Values estimated by a neural network for possibly hypothetical materials.

Calculations on cubic Cu4LiMg3Sb4 (space group P-43m) with ML-r2SCAN yield a shear modulus of 41.2 GPa.